We study Zr0.48Y0.52O1.926 (Fm-3m), whose ML-estimated total thermal conductivity is 1.89 W m⁻¹ K⁻¹. We study LaRu4Sn12, whose ML-estimated total thermal conductivity is 3.75 W m⁻¹ K⁻¹. We study SCl4, whose ML-estimated total thermal conductivity is 0.83 W m⁻¹ K⁻¹. We study Cd0.95Be0.05S (F-43m), whose ML-estimated total thermal conductivity is 4.87 W m⁻¹ K⁻¹.